Within ML-r²SCAN, Na₂Ag(PO₄)₂ [C2/m] (temp. 300 K) is found to have a phonon thermal diffusivity of 0.89 mm²/s.
Within ML-r2SCAN shifted to the HSE06 gap, Rb2K2ZrPo4 [I41/acd] is found to have a direct absorption onset at α = 1 μm⁻¹ of 2.14 eV.
A neutral Al vacancy in CeAu₂Al [Fm3̄m] was studied in ML-PBEsol, where its vacancy-induced change in total magnetic moment equals 0.014 μB.
Pu₂TlCdAs₂O₁₂ [P2₁] was studied in ML-r2SCAN+D4, where its density ρ equals 7.38 g cm⁻³.